Estimates, from a fitted model

For each compound: ML-estimated bandgap [electronvolts]; ML-estimated Debye temperature θ_D [K]; ML-estimated thermal conductivity [W m⁻¹ K⁻¹]; ML-estimated Vickers hardness H_V [GPa]
KB15 = 0.58 1100 57 32.2
Cs0.9Rb0.1SbSe2 = 1.66 130 0.59 0.67
BiLiSe2 = 0.21 200 0.81 0.98
As2Cl21Cs9Tb2 = 3.93 150 0.334 0.75
CdKTbTe3 = 1.76 150 0.83 1.19
Ca0.89OSr0.11 = 6.51 600 8.4 5.9
Rb0.34Na0.66Cu4Se3 = 1.08 200 1.78 0.98
CsAl0.31W1.69O6 = 3.46 290 1.52 5.2
K2Dy4TeWO12 = 3.48 340 1.19 5.6
Mg0.5Ca1.5Ge = 0.76 360 1.86 3.20
Eu0.98Sn0.02CdGeSe4 = 2.22 190 0.98 1.92
Ba0.97Pb0.03Te = 3.02 170 2.72 1.09
Al2CdSSe3 [P1] = 3.22 250 1.72 2.40
Ba2MnO6Sn [Fm-3m] = 2.10 450 3.77 10.2
Nd1.9Sm0.1GeTe5 = 0.46 190 0.68 2.19
FeO3Sr2 = 1.52 410 3.26 6.3